Surrogate-model predictions

Task: estimate the ML-HSE06 result for a nearest-neighbor pair of an extra, interstitial lithium atom and molybdenum in place of one gallium atom in wurtzite GaN (remark: shallow levels aren't counted).
Answer: transition level below conduction band (+4/+3) 2.84 eV

Task: estimate the estimated DFT-HSE06 result for interstitial N next to interstitial vanadium (V, which isn't a vacancy) in HfO2 (space group Pca21).
Answer: binding energy Eb (energy cost of separating the pair) for N_{i}′ + vanadium_{i}^{×} → (N_{i}–vanadium_{i})′ 0.58 eV

Task: estimate the surrogate HSE06 result for the C_S substitutional defect immediately neighbouring Zn occupying one Mo site in 2H-MoS2 (space group P63/mmc).
Answer: neutral binding energy 1.11 eV

Task: estimate the ML-HSE06 result for one F atom in an interstitial position and the S-on-O substitution side by side in anatase TiO2 (remark: shallow levels aren't counted).
Answer: thermodynamic charge transition level (+3/+1) from the valence band 2.08 eV

Q: What does ML-estimated HSE06 give for the Sb_Si-O_i pair in α-quartz SiO2 (remark: shallow levels aren't counted)?
A: The E_C − ε(-1/-3) is 0.71 eV.

Task: estimate the ML-estimated HSE06 result for interstitial H and Zn substituting for Be side by side in wurtzite BeO (space group P63mc) (remark: shallow levels aren't counted).
Answer: transition level above valence band (+1/-1) 5.25 eV

Task: estimate the ML-predicted HSE06 result for one Ti atom in place of a host Si atom with the C interstitial as its nearest neighbour in 4H-SiC.
Answer: pair binding energy (Ti_Si(0) + C_i(-1) → Ti_Si–C_i(-1)) 1.48 eV

Task: estimate the ML-HSE06 result for Si on the P site paired with a K atom at an interstitial site in zinc-blende GaP.
Answer: Fermi-level-dependent binding energy at the valence band's top 0.5 eV

Q: What does ML-HSE06 give for the Mg_Al-Se_N complex in wurtzite AlN?
A: The pair binding energy for a Fermi level at the conduction band's bottom is 0.51 eV.

Q: What does ML-predicted HSE06 give for the As_In-B_In pair in zinc-blende InP (space group F-43m) (remark: shallow levels aren't counted)?
A: The depth of the +1/0 level below the CBM is 0.5 eV.

Q: What does ML-estimated HSE06 give for a nearest-neighbor pair of a S_O substitution and magnesium in place of one indium atom in bixbyite In2O3 (remark: shallow levels aren't counted)?
A: The location of ε(+5/+3) above the valence band edge is 1.1 eV.

Q: What does estimated HSE06 give for a complex of a Se_O substitution and a tin atom occupying a hafnium site in hafnon, HfSiO4?
A: The complex binding energy with E_F at the valence band's top is 0.34 eV.

Task: estimate the estimated HSE06 result for La on Zr's site next to a vacancy of Zr in HfZrO4 (space group Pc) (an ordered alloy) (remark: shallow levels aren't counted).
Answer: transition level above valence band (+1/0) 0.74 eV

Q: What does ML-estimated HSE06 give for a single Se atom replacing O next to one Cu atom in place of a host Sn atom in cassiterite (SnO2)?
A: The energy released by the reaction Cu_Sn(-1) + Se_O(0) → Cu_Sn–Se_O(-1) is 2.32 eV.

Q: What does surrogate HSE06 give for As on the B site next to a Cr atom at an interstitial site in bulk hexagonal BN (remark: shallow levels aren't counted)?
A: The -1/-2 charge-state transition energy above the VBM is 5.52 eV.

Q: What does ML-estimated r2SCAN give for vacancy-mediated germanium diffusion in ZnSe (space group F-43m) (zinc-blende, on Zn's site, paired with a vacancy of Zn, charge 0)?
A: The energy barrier for diffusion (excluding formation) is 1.72 eV.

Task: estimate the ML-predicted HSE06 result for an extra, interstitial Cr atom beside Zr replacing a Sc atom in bixbyite Sc2O3.
Answer: charge-conserving binding energy for Zr_Sc(+1) + Cr_i(+3) → Zr_Sc–Cr_i(+4) -0.75 eV

Q: What does ML-HSE06 give for the nearest-neighbour pair of substitutional Sr on the La site and the Ta_La substitutional defect in rhombohedral LaAlO3 (space group R-3c) (remark: shallow levels aren't counted)?
A: The transition level for +1/0 relative to the VBM is 4.1 eV.

Task: estimate the surrogate HSE06 result for a complex of a Mn_Ge substitution and Sc at a Ge site in quartz-type GeO2 (remark: shallow levels aren't counted).
Answer: -1/-2 thermodynamic level (from VBM) 4.75 eV

Task: estimate the estimated HSE06 result for the nearest-neighbour pair of N occupying one Te site and the Ta_Zn substitutional defect in sphalerite ZnTe.
Answer: fixed-charge binding energy (q = 0) 0.8 eV

Task: estimate the ML-HSE06 result for substitutional As on the In site as a nearest neighbour of Sb on the Zn sublattice in InGaZnO4 (space group P2/m) (an ordered alloy).
Answer: E_B (neutral) 0.3 eV

Q: What does estimated HSE06 give for the Sn_Ge-V_Ge pair in SiGe, ordered as zinc blende (the real alloy is random)?
A: The binding energy for E_F pinned at mid-gap is 0.44 eV.

Q: What does ML-predicted HSE06 give for Cu interstitial in the -1 charge state in C (diamond-cubic)?
A: The migration barrier is 2.51 eV.

Task: estimate the ML-HSE06 result for Ti occupying one Cd site paired with interstitial H at nearest-neighbour distance in zinc-blende CdTe.
Answer: defect-pair binding energy for Ti_Cd(+2) + H_i(+1) → Ti_Cd–H_i(+3) -0.5 eV

Q: What does estimated HSE06 give for substitutional In on the Si site and a single Mg atom replacing Si side by side in sinoite (Si2N2O)?
A: The binding energy (positive if they attract) (Fermi level at the conduction band's bottom) is -1.5 eV.

Q: What does estimated r2SCAN give for Re on interstitial sites in the +2 charge state in Y3Al5O12 (space group Ia-3d) (garnet)?
A: The diffusion barrier is 1.37 eV.

Task: estimate the estimated HSE06 result for substitutional Sn on the Ge site in the first coordination shell of Zn on the Ge sublattice in diamond-cubic Ge (space group Fd-3m).
Answer: binding energy when E_F lies at mid-gap -0.08 eV

Q: What does surrogate HSE06 give for Sn in place of one Al atom paired with Zr substituting for Al in α-Al2O3 (remark: shallow levels aren't counted)?
A: The energy of the +2/0 transition below the conduction band bottom is 3.3 eV.

Q: What does surrogate HSE06 give for a nearest-neighbor pair of a Ni_i interstitial and a Cu interstitial in diamond cubic Si (space group Fd-3m)?
A: The binding energy (Fermi level at the valence band's top) is 0.12 eV.

Q: What does surrogate HSE06 give for Hf on Ca's site next to interstitial H in fluorite CaF2?
A: The binding energy (positive if they attract) (Hf_Ca(+2) + H_i(+1) → Hf_Ca–H_i(+3)) is -0.69 eV.

Task: estimate the surrogate HSE06 result for a gallium atom occupying a titanium site next to a Co_i interstitial in antiferrodistortive SrTiO3.
Answer: complex binding energy for total charge +2 0.44 eV

Q: What does estimated HSE06 give for one C atom in place of a host Si atom as a nearest neighbour of one Nb atom in place of a host Si atom in zircon, ZrSiO4 (remark: shallow levels aren't counted)?
A: The E_C − ε(0/-1) is 1.16 eV.